Machine-learning estimates, not calculations

crystal; method; remark; ideal work of separation [J/m²]
CoAl (100) (Pm3̄m)/GaSb (110) (F4̄3m) stack; ML-predicted r2SCAN+rVV10; this method failed a lab check: work of separation; 3.28
YSi (010) (Cmcm)/W₂C (010) (Pbcn) stack; ML-predicted r2SCAN+rVV10; -; 2.97
La (111) (Fm3̄m)/AgGaTe₂ (103) (I4̄2d) stack; ML-predicted r2SCAN+rVV10; this method failed a lab check: work of separation; 2.22
LaRh (001) (Cmcm)/BiInO₃ (010) (Pna2₁) stack; ML-predicted r2SCAN+rVV10; this method failed a lab check: work of separation; 2.18
AlTi₄N₃ (0001) (P6₃/mmc)/TaIr₃ (111) (Pm3̄m) stack; ML-predicted r2SCAN+rVV10; -; 5.73
Al₂TiO₅ (010) (Cmcm)/V₂O₅ (001) (P2₁/m) stack; ML-predicted r2SCAN+rVV10; -; 0.23
WSi₂ (001) (I4/mmm)/Pd (111) (Fm3̄m) stack; ML-predicted r2SCAN+rVV10; -; 4.9
In (101) (I4/mmm)/NaCl (110) (Fm3̄m) stack; ML-predicted r2SCAN+rVV10; this method failed a lab check: work of separation; 0.31
Sr₂Ru₃O₁₀ (100) (C2/m)/V₃Si (111) (Pm3̄n) stack; ML-predicted r2SCAN+rVV10; -; 3.66
VB₂ (101̄1) (P6/mmm)/InGaO₃ (0001) (P6₃/mmc) stack; ML-predicted r2SCAN+rVV10; this method failed a lab check: work of separation; 1.47
Bi₂O₂S (110) (Pnnm)/BP (111)A (F4̄3m) stack; ML-predicted r2SCAN+rVV10; -; 0.8
interface between NiAl (110) and FeB-structured TiSi (110); ML-predicted r2SCAN+rVV10; this method has passed no lab check, and failed one on pairs that react; 2.71